Task: estimate the ML-r2SCAN meta-GGA result for PdSnSc2 (P4mm).
Answer: net magnetic moment 0.006 μB/atom

Q: What does ML-DD-r2SCANH with spin-orbit coupling give for strontium metaantimonate (C2/c)?
A: The excess of the least direct gap over the band gap by DD-r2SCANH is 0.060 eV.